Properties predicted by machine learning for real and hypothetical materials (not calculations)

ML-DFT (r2SCAN) run on CeLaSb2Se6 (10-1) surface [P1] finished: surface energy per unit area = 0.29 J m⁻²
ML-r2SCAN+rVV10 run on Ag2PdBr8 [C2/m] finished: estimated VBM–CBM gap = 0.52 eV
an ML model of a dielectric-dependent hybrid+SOC run on PbHf0.75Ti0.25O3/KNbO3 on Ba0.5Sr0.5ZrO3(001) (remark: this method failed a lab check) finished: electron barrier from PbHf0.75Ti0.25O3 into KNbO3 = -1.08 eV
ML-r2SCAN with HSE06's shift run on amorphous Ge0.19Se0.18S0.63 (remark: a learned potential made the glass; this method failed a lab check) finished: estimated Tauc-plot optical bandgap = 2.22 eV
ML-DFT (r2SCAN) run on AcIrY (101) surface [Pnma] finished: WF = 2.70 eV
ML-r2SCAN+rVV10 run on amorphous LaZrHfOxNy (La:Zr:Hf = 47:32:21, O:N = 70:30) (remark: a learned potential made the glass) finished: per-atom formation energy = -3.07 eV/atom
ML-r2SCAN+rVV10 run on Pb(111) on TaB(111) (CrB structure) (remark: this method failed a lab check) finished: work of separation W_sep = 1.82 J m⁻²
ML-DFT (r2SCAN) run on Nd2Sn2O7 (neodymium stannate) [P-1] finished: bulk modulus K = 131 GPa
ML-hybrid DFT (HSE06) run on M′-samarium tantalate (11-1) surface, from the bulk band edges (remark: 4f levels left out) finished: E_vac − E_VBM = 8.09 eV
ML-r2SCAN with HSE06 band edges run on ZrW2/silicon(001) interface (remark: this method failed a lab check) finished: n-type barrier height = 0.29 eV
ML-DFT (r2SCAN) run on HfRu2Zr (210) surface [Fm-3m] finished: WF = 3.60 eV
ML-DFT (r2SCAN) run on AgC8V15 [Cm] finished: estimated VBM–CBM gap = 0.00 eV